Neither calculated nor measured, every value below is a machine-learned model's estimate of what the named method would find. Some random noise has been added.

The short answer is that the ML-predicted r2SCAN segregation energy (minimum dopant energy over interface sites minus its energy within the semiconductor) for the Fe_i defect at an interface site in the ScCo (relaxed from COD 1523971)/Si(110) stack (remark: an idealized interface) is -2.4 eV.
ML-predicted r2SCAN segregation energy (minimum dopant energy over interface sites minus its energy within the semiconductor) for one Au atom in an interstitial position at the interface of LaCu2 (relaxed from COD 1524225) on Si(001) (remark: an idealized interface): -3.3 eV.
The predicted interfacial dopant segregation energy for an interface between PdTe and Si(111) containing an extra Na atom between lattice sites (remark: an idealized interface), using ML-predicted r2SCAN, is -2.7 eV.
ML-predicted r2SCAN predicts the segregation energy per dopant atom for B at a site normally held by Si at the Si(111) face beneath a layer of Ta3Sn (remark: an idealized interface) to be -1.5 eV.
Question: For an interface between TiIr and Si(110) containing an extra C atom between lattice sites (remark: an idealized interface), what is the bulk-to-interface transfer energy (dopant energy at the best interface site minus that in the semiconductor) in ML-predicted r2SCAN? Answer: about -3.0 eV.
For reference, the ML-predicted r2SCAN best-site segregation energy for an extra Ti atom between lattice sites in the interfacial region of CuAl2/Si(001) (remark: an idealized interface) is -1.5 eV.
For reference, the ML-predicted r2SCAN interface segregation energy for a single W interstitial at the boundary between Si(110) and a film of NiGe (MnP type) (remark: an idealized interface) is about -2.3 eV.
